Rough figures, taken from calculations and perturbed at random

| compound | symmetry | system | functional | remark | result |
|---|---|---|---|---|---|
| polar orthorhombic HfO2 | - | N_O-Sc_Hf complex | approximate HSE06 | - | (+1/0) level measured from the valence band maximum 1.4 eV |
| wurtzite AlN | - | In on Al moving with a neighbouring V_Al with charge -3 | approximate r2SCAN | - | migration barrier (within the (0 0 1) plane) 2.46 eV |
| wurtzite GaN | P63mc | single C atom replacing Ga with substitutional B on the Ga site as its nearest neighbour | approximate HSE06 | - | energy released by the reaction B_Ga(0) + C_Ga(+2) → B_Ga–C_Ga(+2) 0.79 eV |
| silicon | - | Ga on the Si sublattice in the first coordination shell of interstitial Si | approximate HSE06 | Ga_Si–Si_i(+1) has rearranged away from the named sites | pair binding energy for a Fermi level at the conduction band's bottom 0.66 eV |
| HfZrO4 | Pc | Y_Zr-Y_Zr complex, an ordered alloy | approximate HSE06 | - | binding energy (positive if they attract) (Y_Zr(0) + Y_Zr(0) → Y_Zr–Y_Zr(0)) 0.24 eV |
| zinc-blende GaP | - | nearest-neighbour pair of a vacancy on the Ga sublattice and a vacancy left by a missing P atom | approximate HSE06 | v_Ga can rearrange into a lower defect; v_P can rearrange into a lower defect | binding energy (positive if they attract) (Fermi level at the valence band's top) 2.35 eV |
| α-Al2O3 | R-3c | missing O atom beside a C atom occupying an O site | approximate HSE06 | the host may rearrange around C_O–v_O(-2) | binding energy (positive if they attract) (C_O(-2) + v_O(0) → C_O–v_O(-2)) 0.7 eV |
| alpha-quartz SiO2 | - | C on O's site next to S on O's site | approximate HSE06 | C_O–S_O(-2) has rearranged away from the named sites | binding energy of the complex formed via C_O(-2) + S_O(0) → C_O–S_O(-2) 1.47 eV |
| zinc-blende ZnTe | - | interstitially diffusing Br, q = +1 | approximate HSE06 | The final single points moved r2SCAN's barrier by -0.15 eV, so it depends on the k-points, or on which electronic state a run finds | migration energy (in all three dimensions) 0.08 eV |
| monoclinic ZrO2 | P21/c | complex of Cl on the O sublattice and Nb at a site normally held by Zr at nearest-neighbour separation | approximate HSE06 | - | 0/-1 level below the conduction band minimum 0.13 eV |
| InGaZnO4 | P2/m | empty O lattice site directly beside Si substituting for Ga, an ordered alloy | approximate HSE06 | - | binding energy evaluated at the conduction band's bottom -0.07 eV |
| wurtzite ZnO | - | Cl substituting for O with an empty O lattice site as its nearest neighbour | approximate HSE06 | - | binding energy, neutral complex from neutral partners 0.47 eV |
| zircon (ZrSiO4) | - | Y on the Zr site beside an Al atom occupying a Si site | approximate HSE06 | - | 0/-1 thermodynamic level (from VBM) 0.64 eV |
| Au | - | W(Au) diffusing via V(Au), fcc | approximate r2SCAN | - | migration barrier (in all three dimensions) 1.49 eV |
| bixbyite Sc2O3 | - | Zr on Sc's site next to interstitial H | approximate HSE06 | - | energy released by the reaction Zr_Sc(-1) + H_i(-1) → Zr_Sc–H_i(-2) 0.11 eV |
| h-BN | - | empty N lattice site paired with the C-on-B substitution at nearest-neighbour distance | approximate HSE06 | C_B–v_N can rearrange into a lower defect | defect-pair binding energy for C_B(0) + v_N(0) → C_B–v_N(0) 2.11 eV |
| diamond-cubic Ge | Fd-3m | C on Ge's site next to P on Ge's site | approximate HSE06 | - | charge-conserving binding energy for C_Ge(0) + P_Ge(+1) → C_Ge–P_Ge(+1) -0.24 eV |
| cubic Y2O3 | Ia-3 | zirconium in place of one yttrium atom beside a Zr_Y substitution | approximate HSE06 | - | neutral-state association energy 0.95 eV |
| beta-Ga2O3 | - | complex of F replacing an O atom and the Ga vacancy | approximate HSE06 | the host may rearrange around v_Ga(-2); v_Ga can rearrange into a lower defect | complex binding energy for total charge -1 1.78 eV |
| LaAlO3 | - | Si_int [+4], rhombohedral | approximate r2SCAN | r2SCAN's barrier changed by +0.31 eV from the smaller supercell to the larger, so it may not be converged in the cell's size | activation energy for migration (in all three dimensions) 1.16 eV |
| zinc-blende SiC | - | 1NN complex of C at a site normally held by Si with Al at a site normally held by Si | approximate HSE06 | - | complex binding energy for total charge -1 0.01 eV |
| wurtzite BeO | - | lithium replacing a beryllium atom beside boron on the beryllium site | approximate HSE06 | - | fixed-charge binding energy (q = -2) -0.13 eV |
| zinc-blende InP | - | complex of silicon in place of one indium atom and a vacancy on the indium site | approximate HSE06 | Si_In–v_In can rearrange into a lower defect; v_In can rearrange into a lower defect | binding energy of the -2 complex 0.77 eV |
| InGaAs2 | - | substitutional S on the As sublattice diffusing with a As vacancy [+2], ordered zinc-blende | approximate r2SCAN | The search reached its limit of time before it had tried every likely hop, so a lower path is likelier than usual; The guest and the vacancy have formal charges of one sign, so they may repel, and be kept together only by the definition | kinetic barrier to long-range diffusion (along [0 1 0]) 1.81 eV |